Rough figures, taken from calculations and perturbed at random.

Here the work of separation (WoS) for Mo2N(001) on a SrTiN2(001) substrate (remark: this method failed a lab check: work of separation) is given by approximate r2SCAN+rVV10 as about 1.13 J/m2.
Modelling ThTe(110) on a LaYO3(110) substrate (remark: this method failed a lab check: work of separation) with approximate r2SCAN+rVV10, one finds that the work of separation (WoS) is 1.38 J/m2.
Entry for Ba2Nb5O9(001) on a KNdTe2(10-14) substrate (remark: this method failed a lab check: work of separation): approximate r2SCAN+rVV10 work of separation (WoS) = about 0.49 J/m2.
[approximate r2SCAN+rVV10] The work of separation (WoS) for Fd-3m TiW(100) [bcc (100)] on Fm-3m NaH(100) (remark: this method failed a lab check: work of separation) is about 1.1 J/m2.
Checked the approximate r2SCAN+rVV10 work of separation (WoS) for NbP(001) on a Tc(0001) substrate and got 4.83 J/m2.
Approximate r2SCAN+rVV10 work of separation (WoS) for TaRu(101) on a tetragonal MoO2(100) substrate: 2.44 J/m2.
